Surrogate-model predictions for materials that may not exist (not calculations).

Within ML-r2SCAN+rVV10 with HSE06 band edges, Pnma Sb2Se3(101) on I-42m Zr3GeO8(001) is found to have a band offset VBM(film) − VBM(substrate) of 2.79 eV.